# ML estimates for known or invented materials

When GaTi₄Ge (C2/m, monoclinic) is calculated with ML-DFT (r2SCAN), the elastic constant (C44) is 104 GPa.

When CuYbNaF₆ (P-31c, trigonal) is calculated with ML-DFT (r2SCAN), the hole mass (along c) is 21 m_e.